Neural-network predictions for real and hypothetical materials.

formula  space group  functional  remark  d(log moment)/d(log volume)
Y4ZrRu5  P4/mmm  ML-r2SCAN meta-GGA  -  4.99
Ti2Mn3WS2O16  P1  ML-r2SCAN+U  -  0.07
Zr5Nb4FeGeB4  P4/mcc  ML-r2SCAN meta-GGA  -  2.07
Gd<sub>3</sub>MoO<sub>7</sub>  Pnma, #62  ML-r2SCAN+U  -  0.07
PtCo<sub>6</sub>Ge  P-6m2, #187  ML-r2SCAN meta-GGA  -  0.75
NbOsNiRu  C2/m, #12  ML-r2SCAN meta-GGA  -  8.25
La6Pr2Ni2Ge11C  Pmmm  ML-r2SCAN meta-GGA  4f moments left out  1.87
V<sub>4</sub>Cr<sub>2</sub>GaBi  P-43m, #215  ML-r2SCAN meta-GGA  -  2.69
Mn3Se2S4  P3m1  ML-r2SCAN+rVV10  -  0.23
Cr<sub>5</sub>AsGe<sub>2</sub>  I4/mcm, #140  ML-r2SCAN meta-GGA  -  1.28
CoNiSi<sub>2</sub>  P2<sub>1</sub>, #4  ML-r2SCAN meta-GGA  -  2.50
Ru<sub>5</sub>B<sub>6</sub>  Cmmm, #65  ML-r2SCAN meta-GGA  -  4.67
Sr<sub>3</sub>FeTi<sub>2</sub>O<sub>9</sub>  P-3m1, #164  ML-r2SCAN+U  -  0.34
Eu2InHfO6  P21/c  ML-r2SCAN meta-GGA  -  0.10
SrY<sub>3</sub>Ir  P6<sub>3</sub>/mmc, #194  ML-r2SCAN meta-GGA  -  0.29
CsRb<sub>2</sub>CaMn<sub>2</sub>As<sub>9</sub>S<sub>18</sub>  P31c, #159  ML-r2SCAN meta-GGA  -  0.04